Formula & Space group & Case & Functional & Remark & Result \\
\hline
Cu$_{3}$C$_{2}$N & P4/nmm & - & ML-r²SCAN & - & predicted band gap 0.0 eV \\
Al$_{3}$Sc(111) in contact with Ti$_{2}$N(111) & - & - & ML-r2SCAN+rVV10 & this method failed a lab check & work of separation 2.4 J/m² \\
Na3LiCuSe5 & I-4 & - & ML-r²SCAN & - & shear modulus 10 GPa \\
Ni$_{4}$Au$_{4}$Sr$_{3}$ & I$\bar{4}$3m & - & ML-r²SCAN & - & predicted band gap 0.0 eV \\
La$_{4}$GeBi$_{2}$Se & P2/m & - & ML-r2SCAN+rVV10 & - & predicted band gap 0.0 eV \\
GaSrSnAs3 & Cm & at 300 K & ML-r2SCAN+rVV10 & - & isotopically pure lattice thermal conductivity 2.6 W/(m K) \\
(10$\bar{1}$)-oriented Al$_{5}$Ti$_{3}$ surface & Pm & - & ML-r²SCAN & - & surface energy 1.7 J/m² \\
Ga$_{5}$Tb$_{3}$S$_{12}$ & Fmm2 & - & ML-HSE & 4f levels left out & predicted band gap 3.1 eV \\